BiCaLaO6Sr (P2_1), neutral O monovacancy (V_{O}), O-rich chemical potentials by ML-HSE -> formation energy 2.46 eV
Y6Cd23Sb (Fm-3m), neutral Y vacancy, Y-rich by ML-r²SCAN -> formation energy 2.38 eV
As2BeCdSeSr2 (P6_3mc), neutral Se monovacancy (V_{Se}), Se-rich chemical potentials by ML-r²SCAN -> formation energy 5.00 eV
lanthanum nickel phosphide LaNiP (Pnma), neutral P monovacancy (V_{P}), P-rich chemical potentials by ML-r²SCAN -> formation energy 3.92 eV
CaGeLi2Sr2Te2 (R-3m), neutral Te monovacancy (V_{Te}), Te-rich chemical potentials by ML-r2SCAN+rVV10 -> formation energy 4.53 eV
AlSiTe (P3m1), neutral Te vacancy, Te-rich by ML-r²SCAN -> formation energy 2.77 eV
N2Ni2O5 (C2/c), neutral O monovacancy (V_{O}), O-rich chemical potentials by ML-r2SCAN+U -> formation energy 2.48 eV
Al2S5Sr4Te2 (P4/mbm), neutral S monovacancy (V_{S}), S-rich chemical potentials by ML-r²SCAN -> formation energy 4.00 eV